Learned estimates of DFT results for known or invented materials:

ML-r2SCAN with HSE06's shift run on melt-quenched amorphous HfO2–BaO–Y2O3 (52.3 mol% HfO2, 34.1 mol% BaO, 13.6 mol% Y2O3) (remark: a learned potential made the glass; this method failed a lab check) finished: real part of the refractive index at 633 nm = 1.950